Task: estimate the ML-HSEsol result for SrCd18Zn17Se36 [P-4m2].
Answer: predicted band-gap energy 1.78 eV

Task: estimate the ML-HSE result for tetragonal Zn4La [I4/mmm, #139].
Answer: predicted band-gap energy 0.00 eV

Task: estimate the ML-HSE result for monoclinic FePd2Ir2 [C2/m, #12].
Answer: predicted band-gap energy 0.00 eV

Task: estimate the ML-evGW0 result for monoclinic RbCaN3H6 [C2/c, #15].
Answer: predicted band-gap energy 5.32 eV

Task: estimate the ML-HSE result for orthorhombic GaPrTe2 [Pmc2_1, #26] (remark: 4f levels left out).
Answer: predicted band-gap energy 0.30 eV

Task: estimate the ML-HSE result for Rb2Mn3S4 [Ibam].
Answer: predicted band-gap energy 3.55 eV

Task: estimate the ML-HSE result for orthorhombic MoO2F [Cmcm, #63].
Answer: predicted band-gap energy 0.07 eV

Q: What does ML-HSE06+D3 give for rhombohedral W3CoYSe12 [R3, #146]?
A: The predicted band-gap energy is 1.16 eV.

Task: estimate the ML-HSE result for rhombohedral Pd4SrAs2 [R-3m, #166].
Answer: predicted band-gap energy 0.00 eV

Task: estimate the ML-HSE result for orthorhombic MgSr2O5 [Pnma, #62].
Answer: predicted band-gap energy 4.66 eV

Q: What does ML-HSE give for orthorhombic InSc3 [Pmmn, #59]?
A: The predicted band-gap energy is 0.00 eV.

Task: estimate the ML-HSE result for monoclinic C6H12N6O10Ba [Cc, #9].
Answer: predicted band-gap energy 5.24 eV

Task: estimate the ML-HSE06+D3 result for monoclinic RhAg2TlCl8 [P2/m, #10].
Answer: predicted band-gap energy 1.52 eV

Q: What does ML-HSE give for monoclinic AlGdLaBO6 [C2, #5]?
A: The predicted band-gap energy is 6.12 eV.

Q: What does ML-HSE give for orthorhombic CuBa2Y2O6 [Cmce, #64]?
A: The predicted band-gap energy is 3.45 eV.

Q: What does ML-HSE give for rhombohedral Pt6SmSe8 [R-3, #148] (remark: 4f levels left out)?
A: The predicted band-gap energy is 0.00 eV.

Task: estimate the ML-HSE result for trigonal FeCsBr2 [P-3c1, #165].
Answer: predicted band-gap energy 2.50 eV

Q: What does ML-HSE give for Ho3Ag3Zn4 [I-43d] (remark: 4f levels left out)?
A: The predicted band-gap energy is 0.00 eV.

Task: estimate the ML-HSE result for triclinic C17H10Br2O4Cr [P-1, #2].
Answer: predicted band-gap energy 3.33 eV

Q: What does ML-HSE give for trigonal InTeF [P3m1, #156]?
A: The predicted band-gap energy is 1.79 eV.

Q: What does ML-HSE give for SrTa2N4 [P21/c]?
A: The predicted band-gap energy is 3.36 eV.

Q: What does ML-HSE give for rhombohedral SnHgTl2Br6 [R3, #146]?
A: The predicted band-gap energy is 2.09 eV.

Q: What does ML-HSE give for tetragonal WZn2O4 [P4_122, #91]?
A: The predicted band-gap energy is 1.58 eV.

Q: What does ML-HSE give for Ba5In2N4 [C2221]?
A: The predicted band-gap energy is 0.00 eV.